Estimates, from a fitted model

# ML-estimated formation enthalpy [eV/atom]
La4Si3 = -0.75
Zn0.9Fe0.1Se = -0.8
Cu1.96S0.9Te0.1 = -0.26
HfAl2.3Zn0.7 = -0.43
Sr2ReSb3O13 = -2.1
TmYb2Cu10Al4 = -0.35
Pm4Ho2Sn2O13 = -3.3
Al7Ni3 = -0.46
RbCaI3 (Pnma) = -1.8
SnP2 = -0.13
KP2 = -0.47
Fe0.12Ir0.88O2 = -0.9
Sm4N3 = -1.5
Eu5Si3 = -0.67
Cs8Na3Nd3Al2F26 = -3.6
CsLiS = -1.4